Neural-network predictions for real and hypothetical materials (not first-principles results).

ML-r²SCAN predicts that Ge6Rh15Sc2Th4Zn3 (Ibam) has a room-temperature resistivity of 51 μΩ-cm.

ML-r²SCAN predicts that Ga4GeTi3 (Pmma) has a room-temperature resistivity of 27.7 μΩ-cm.

ML-PBEsol + spin-orbit coupling predicts that KRh2Sb2 (I4/mmm) has a room-temperature resistivity of 27.3 μΩ-cm.

ML-r²SCAN predicts that CuLaS (I41md) has a room-temperature resistivity of 77 μΩ-cm.

ML-r²SCAN predicts that In8Pd6Sc (R-3) has a room-temperature resistivity of 13.7 μΩ-cm.

ML-r²SCAN predicts that Y2Ni4GeP3 (P-4m2) has a room-temperature resistivity of 24.5 μΩ-cm.

ML-PBEsol predicts that Au3Cr2W (P-421m) has a room-temperature resistivity of 44.6 μΩ-cm.

ML-r²SCAN predicts that Co2DyIn (Fm-3m) has a room-temperature resistivity of 28.9 μΩ-cm.

ML-PBEsol gives PdPt4Se8 (R-3m) a room-temperature resistivity of 52 μΩ-cm.

ML-r²SCAN gives LaPd3B (P4mm) a room-temperature resistivity of 12.6 μΩ-cm.

ML-r²SCAN predicts that AlP4Zr3 (Pm-3m) has a room-temperature resistivity of 24.5 μΩ-cm.

ML-r²SCAN gives LiS6V2W (P6322) a room-temperature resistivity of 104 μΩ-cm.

ML-r²SCAN predicts that Na5Te6 (C2/m) has a room-temperature resistivity of 86 μΩ-cm.

ML-r²SCAN predicts that LiN5Ti4 (C2/m) has a room-temperature resistivity of 47 μΩ-cm.

ML-r²SCAN gives In2La3Y (Amm2) a room-temperature resistivity of 154 μΩ-cm.

ML-r²SCAN gives Cu3GaGe4Zr4 (Pnma) a room-temperature resistivity of 42.6 μΩ-cm.

ML-r²SCAN predicts that Au2FeLa5 (I-42m) has a room-temperature resistivity of 230 μΩ-cm.

ML-r²SCAN predicts that Nb3Te6Ti (P6322) has a room-temperature resistivity of 134 μΩ-cm.

ML-r²SCAN predicts that AgAsCo2 (F-43m) has a room-temperature resistivity of 23.6 μΩ-cm.

ML-r²SCAN predicts that Al3In2NaRu (Pmmn) has a room-temperature resistivity of 31.1 μΩ-cm.

ML-r²SCAN gives MnFe3N3 (C2/m) a room-temperature resistivity of 96 μΩ-cm.

ML-r²SCAN gives MgTi4Tl2Ni5O12 (P2) a room-temperature resistivity of 44.6 μΩ-cm.

ML-r²SCAN gives Mg3N10Ta4Ti3 (P6/mmm) a room-temperature resistivity of 47 μΩ-cm.

ML-r²SCAN predicts that OPo3 (P6322) has a room-temperature resistivity of 43.5 μΩ-cm.